Surrogate-model predictions (not first-principles results)

Compound	Symmetry	Functional	Remark	Result
GeTeSe glass (atomic ratio Ge:Te:Se = 17:62:21)	-	an ML model of a learned potential	-	density 5.10 g/cm³
Mg-terminated aluminium diboride-type MgB2(0001) with a Ga(010) overlayer	-	ML-r²SCAN+rVV10	this method failed a lab check	work of separation 2.01 J/m²
Ba3Al4O9	Cmm2	an ML model of a calculation of effective masses (r²SCAN on HSE06's structure, without spin-orbit coupling)	-	mean hole mass 11.2 mₑ
Pb deposited on O-terminated diamond(110)	-	ML-r2SCAN meta-GGA	-	interface energy 1.25 J/m²